Estimates for ideal, clean interfaces

compound & functional & remark & work of separation [J m-2] \\
\hline
tetragonal HfH$_{2}$(112) deposited on cubic La(100) & ML-r2SCAN+rVV10 & - & 2.05 \\
cubic Pd$_{13}$Te$_{3}$(100) deposited on FeB-type TiB(001) & ML-r2SCAN+rVV10 & - & 4.45 \\
cubic MgSe(100) deposited on stannite-type Cu$_{2}$CdGeTe$_{4}$(001) & ML-r2SCAN+rVV10 & - & 0.38 \\
orthorhombic Y$_{4}$C$_{5}$(100) deposited on cubic SrF$_{2}$(111) & ML-r2SCAN+rVV10 & this method failed a lab check: work of separation & 0.6 \\
orthorhombic MoP$_{2}$(111) deposited on face-centered cubic Pd(110) & ML-r2SCAN+rVV10 & - & 3.72 \\
γ-Ni(110) deposited on monoclinic TaSe$_{3}$(10$\bar{2}$) & ML-r2SCAN+rVV10 & - & 2.28 \\
orthorhombic LaRh(001) deposited on hexagonal CaIn$_{2}$P$_{2}$(0001) & ML-r2SCAN+rVV10 & this method failed a lab check: work of separation & 2.21 \\
Nb-terminated 211 MAX-structured Nb$_{2}$AlC(0001)–Na(110) interface & ML-r2SCAN+rVV10 & this method has passed no lab check, and failed one on pairs that react & 1.46 \\